Surrogate-model predictions

compound, symmetry, case, method, remark, result
zircon-type hafnium silicate, -, pair made of an interstitial Ni atom and Hf-site Al, ML-predicted HSE06, -, "pair binding energy ((Al_Hf-Niᵢ)⁺³ from Al_Hf⁰ + Niᵢ⁺³, positive if bound) 1.6 eV"
α-quartz SiO2, P3221, Ga on Si's site next to Li on Si's site, surrogate HSE06, -, "pair binding energy (p-type limit, EF = Ev, positive if bound) 1.74 eV"
monoclinic gallium oxide, C2/m, "vacancy-mediated C diffusion on the Ga sublattice, β-phase, q=-2", surrogate r2SCAN, -, migration barrier 3.06 eV
silicon, -, pair made of a Si self-interstitial and an interstitial Ni atom, ML-predicted HSE06, -, "pair binding energy ((Niᵢ-Siᵢ)⁺² from Niᵢ⁰ + Siᵢ⁺², positive if bound) 0.45 eV"
ceria (CeO2), Fm-3m, C on O's site next to P on Ce's site, surrogate HSE06, shallow levels aren't counted, (+1/-1) thermodynamic transition level above the valence band edge 2.68 eV
sapphire (alumina), -, pair made of Al-site Hf and Al-site Ca, ML-HSE06, -, "pair binding energy (neutral defects, positive if bound) 6.5 eV"
gallium nitride, -, pair made of Ga-site Re and Ga-site Cd, ML-predicted HSE06, -, "pair binding energy ((Cd_Ga-Re_Ga)⁻¹ from Cd_Ga⁻¹ + Re_Ga⁰, positive if bound) 0.26 eV"
ferroelectric orthorhombic hafnium oxide, -, pair made of an interstitial F atom and Hf-site La, ML-predicted HSE06, shallow levels aren't counted, (+1/0) thermodynamic transition level above the valence band edge 0.58 eV
rhombohedral lanthanum aluminate, -, pair made of La-site Ti and Al-site Mg, ML-predicted HSE06, -, "pair binding energy (n-type limit, EF = Ec, positive if bound) 0.06 eV"
monoclinic ordered Hf₀.₅Zr₀.₅O₂, Pc, "pair made of Zr-site Si and Zr-site Al, an ordered alloy", surrogate HSE06, shallow levels aren't counted, (-1/-3) thermodynamic transition level above the valence band edge 5.23 eV
InGaZnO4, P2/m, "Br on O's site next to a vacancy of In, an ordered alloy", ML-HSE06, -, "pair binding energy (p-type limit, EF = Ev, positive if bound) 3.45 eV"
rutile tin dioxide, -, pair made of Sn-site Cd and Sn-site Ca, ML-predicted HSE06, shallow levels aren't counted, (-1/-2) thermodynamic transition level above the valence band edge 1.47 eV
4H-silicon carbide, -, pair made of antisite Si on the C sublattice and C-site Bi, surrogate HSE06, shallow levels aren't counted, (+1/-1) thermodynamic transition level above the valence band edge 2.56 eV
zinc telluride, -, "migration of the W interstitial, q=+1", ML-predicted HSE06, -, migration barrier 1.18 eV
CuAu-I ordered In₀.₅Ga₀.₅As, P4̄m2, "pair made of In-site Sr and As-site C, an ordered alloy", ML-estimated HSE06, shallow levels aren't counted, (-1/-2) thermodynamic transition level above the valence band edge 0.22 eV
monoclinic ZrO2, P21/c, Sr on Zr's site next to W on Zr's site, surrogate HSE06, shallow levels aren't counted, (-1/-2) thermodynamic transition level above the valence band edge 3.97 eV
Si2N2O, Cmc21, Fe on Si's site next to interstitial O, ML-predicted HSE06, -, "pair binding energy ((Fe_Si-Oᵢ)⁻² from Fe_Si⁻¹ + Oᵢ⁻¹, positive if bound) -0.12 eV"
germanium, -, "vacancy-mediated Te diffusion on the Ge sublattice, q=0", ML-HSE06, -, migration barrier 1.21 eV
cubic indium oxide, Ia3̄, "vacancy-mediated Lu diffusion on the In sublattice, bixbyite, q=-3", estimated r2SCAN, -, migration barrier 2.54 eV
2H-tungsten diselenide, -, pair made of an interstitial Be atom and Se-site Cl, estimated HSE06, -, "pair binding energy ((Cl_Se-Beᵢ)⁺² from Cl_Se⁺¹ + Beᵢ⁺¹, positive if bound) -0.27 eV"
MgO, Fm-3m, interstitial H next to interstitial K, surrogate HSE06, -, "pair binding energy ((Hᵢ-Kᵢ)⁺² from Hᵢ⁺¹ + Kᵢ⁺¹, positive if bound) -0.19 eV"
hexagonal tungsten disulfide, P6₃/mmc, "migration of the In interstitial, bulk 2H, q=+1", ML-predicted HSE06, -, migration barrier 1.45 eV
wurtzite BeO, P63mc, Fe on Be's site next to Se on O's site, surrogate HSE06, -, "pair binding energy (neutral defects, positive if bound) 0.69 eV"
zinc oxide, -, "vacancy-mediated P diffusion on the Zn sublattice, q=+1", estimated r2SCAN, -, migration barrier 2.93 eV